Machine-learning estimates, not calculations

At the ML-r2SCAN+rVV10 level, AlAs(110)/Th2N2Te(101) shows a work of separation per unit area of 0.7 J m-2.